Neural-network predictions for known or invented materials

| Compound | Space group | Method | Formation enthalpy with spin-orbit coupling [eV atom⁻¹] |
|---|---|---|---|
| monoclinic Pt4MnB | C2/c | ML-DFT (r2SCAN) | -0.37 |
| tetragonal NbCrSn | I4mm | ML-DFT (r2SCAN) | 0.02 |
| orthorhombic Cs3RbZrAt4Au2Se4 | Pmma | ML-r2SCAN+rVV10 | -1.04 |
| trigonal Hf12Zr8As5Ir5 | P3m1 | ML-DFT (r2SCAN) | -0.85 |
| tetragonal LaTe3S | P4/nmm | ML-r2SCAN+rVV10 | -1.08 |
| tetragonal Zn2Ag3Au | P4mm | ML-DFT (r2SCAN) | -0.07 |
| monoclinic La6CoNi2 | P21/c | ML-DFT (r2SCAN) | -0.14 |
| orthorhombic Ba3W2MoO9 | Cmmm | ML-r2SCAN+U | -2.69 |